K$_{2}$Rb$_{2}$HfThS$_{4}$O$_{2}$ (space group P-1, #2)
functional: ML-r²SCAN+rVV10
valence-band hole effective mass: 3.3 m_0

NbOsSb (space group F-43m, #216)
functional: ML-DFT-r2SCAN
valence-band hole effective mass: 0.60 m_0

NaBiHgF$_{6}$ (space group R3c, #161)
functional: ML-DFT-r2SCAN
valence-band hole effective mass: 3.4 m_0

Co$_{2}$TaSbO$_{6}$ (space group P2$_{1}$, #4)
functional: ML-r²SCAN+U
valence-band hole effective mass: 6.5 m_0